Estimates for ideal, clean interfaces

We ran ML-r2SCAN+rVV10 on Cmcm TaB(010) on P63/mmc Be(0001) and found that its work of separation is 4.3 J/m².
When RbYS2(10-14) (R-3m) with a SrMg(110) (Pm-3m) overlayer is calculated with ML-r2SCAN+rVV10 (remark: this method failed a lab check: work of separation), the work of separation is 0.49 J/m².